ML-r²SCAN gives La3IrAs [P-1] a plasma frequency of 1.8 eV.
ML-r²SCAN with HSE06's shift gives amorphous Si93Ca7 oxynitride with 69% N (remark: a learned potential made the glass; this method failed a lab check) an estimated Tauc optical gap of 4.8 eV.
ML-G0W0 with spin-orbit coupling predicts that Al3VTe6Se [P-3m1] has an estimated VBM–CBM gap of 0.8 eV.
ML-HSE gives P on Se's site in Sc2SeS2 [Immm] (remark: further charges may be stable) a trap level Et − Ev (0/-) of 0.7 eV.
ML-r²SCAN gives an amorphous SiO2/HfO2 stack with an oxide layer whose cations are 50% rubidium and 50% zirconium (remark: a learned potential made the glass; this method failed a lab check; the HfO2 is largely crystalline) a threshold voltage shift of -1.15 V.
ML-r²SCAN+U gives Li2MnTi3O8 [P31c] an effective mass of electrons of 3 m_e.
ML-RPBE predicts that the CoB (001) surface [Cmcm] has an E_ads of OH (RPBE) of -0.4 eV.
ML-r²SCAN+rVV10 gives the Cs2AgSbTe3 (100) surface [P213] an E_vac − E_VBM of 4.3 eV.
ML-r²SCAN predicts that Sr5Sb3F [I4/mcm] has a total (electronic + ionic) dielectric constant of 21.
ML-r²SCAN gives the V_As^{0} defect in Ca3SiAs4 [Pnma] (As-rich chemical potentials) a formation energy of 1.8 eV.
ML-r²SCAN+rVV10 with HSE06 band edges predicts that an orthorhombic CaH2 (001)/rhombohedral Al4C3 (0001) junction has a valence band discontinuity ΔEv (positive if higher in CaH2) of -1.5 eV.
ML-r²SCAN gives TbCr4Al8 [Cmmm] a compression modulus of 94 GPa.
ML-r²SCAN+rVV10 with HSE06 band edges predicts that orthorhombic AlInN2 (110) [wurtzite (10-10)] covered by tetragonal TiAl (101) (remark: this method failed a lab check) has an electron injection barrier of 0.3 eV.
an ML model of a dielectric-dependent hybrid + spin-orbit coupling predicts that the interface of β-AlxIn1−xGaO3 (x = 0.75) with β-Al1.5In0.25Ga0.25O3, (001) orientation, at the in-plane lattice constant of β-Al0.75In0.25GaO3 (remark: this method failed a lab check) has a valence band discontinuity ΔEv (positive if higher in β-Al0.75In0.25GaO3) of 0.3 eV.
ML-r²SCAN gives the Zr3Ga5Si (120) surface [Imma] an electron work function of 4.1 eV.
ML-r²SCAN+rVV10 gives CaHgGa2F8 [R-3] an estimated VBM–CBM gap of 3.2 eV.